Estimates from a network trained on simulations (not first-principles results):

At the ML-r2SCAN meta-GGA level, Ni₈Sn₂Ca in Immm shows a solar absorptance of an opaque sample of 36.5 %.

According to ML-r2SCAN meta-GGA, V32PdRh4Au7 in Amm2 has a solar absorptance of an opaque sample of 34.3 %.

According to ML-r2SCAN+rVV10, MgNi₂Bi₄ in Cmcm has a solar absorptance of an opaque sample of 42.2 %.

At the ML-r2SCAN meta-GGA level, Ca3ZrZn5Ga3 in Pca21 shows a solar absorptance of an opaque sample of 39.9 %.